Approximate values from a learned model for possibly hypothetical materials

| crystal | space group | system | functional | remark | result |
|---|---|---|---|---|---|
| Cu(111) (Fm-3m) contact on InGa3N4(010) (Cm) [wurtzite (11-20)] | - | - | ML-r2SCAN+rVV10 with HSE06 band edges | this method failed a lab check | electron barrier 0.53 eV |
| Ir(001) on a Ti-terminated 211 MAX-structured Ti2SC(0001) substrate | - | - | ML-r2SCAN+rVV10 | this method failed a lab check | work of separation 6.31 J/m² |
| monoclinic BaLaTaO5 | P21/c | - | ML-r²SCAN | - | electronic permittivity 4.19 |
| CuAu(101) on CaO(001) (rock salt structure) | - | - | ML-r2SCAN+rVV10 with HSE06 band edges | - | electron barrier 3.16 eV |
| monoclinic Sr10MoWO16 | Pm | - | ML-r2SCAN and HSE06 | - | static dielectric constant 18.8 |
| monolayer WSSe (S side down) on Ni(110) | - | - | ML-r2SCAN+rVV10 with HSE06 band edges | this method failed a lab check | electron barrier 0.67 eV |
| orthorhombic In2Si7Au | Cmmm | - | ML-r²SCAN | - | predicted band gap 0.00 eV |
| amorphous Ag49Si28W23 oxide | - | - | ML-r2SCAN+rVV10 | a learned potential made the glass | density 5.98 g/cm³ |
| triclinic BaTaF7 | P1 | S(F) | ML-r2SCAN with HSE06 band edges | further charges may be stable | transition level above valence band (+1/0) 3.85 eV |
| tetragonal Sc2Au2Ge | P4/mbm | (221) surface plane | ML-r2SCAN+rVV10 | - | surface energy 1.41 J/m2 |
| cubic Mn3GaO6 | Ia-3 | (332) surface plane | ML-r²SCAN | - | ionization potential 5.46 eV |
| trigonal K3LiCr2O8 | P-3m1 | - | ML-HSE06 | - | predicted band gap 4.37 eV |